Learned estimates of DFT results for known or invented materials

ML-r²SCAN run on trigonal La3Ga2YO9 (P-3m1) finished: elastic constant (C13) = 118 GPa
ML-r²SCAN run on Hf4C2PSe (P-6m2) finished: elastic constant (C13) = 109 GPa
ML-r²SCAN+rVV10 run on rhombohedral Y8RuN3S3 (R-3m) finished: elastic constant (C13) = 63 GPa
ML-r²SCAN run on tetragonal CaZr2Zn4 (I4/mmm) finished: elastic constant (C13) = 52 GPa